Surrogate-model predictions

With estimated r2SCAN+rVV10, we obtain for the monoclinic tantalum diantimonide (001)/hexagonal Ta₂GaC(0001) interface an ideal work of separation of 4.27 J/m^2. Calculations on the orthorhombic Zr₃AlN(001)/tetragonal magnesium hydride (110) interface with estimated r2SCAN+rVV10 (remark: this method failed a lab check: work of separation) yield an ideal work of separation of 1.85 J/m^2. Calculations on the monoclinic tantalum diantimonide (001)/cubic zinc telluride (110) interface with estimated r2SCAN+rVV10 (remark: this method failed a lab check: work of separation) yield an ideal work of separation of 1.22 J/m^2. Calculations on the cubic ZrRu(100)/orthorhombic scandium monogermanide (111) interface with estimated r2SCAN+rVV10 yield an ideal work of separation of 3.67 J/m^2.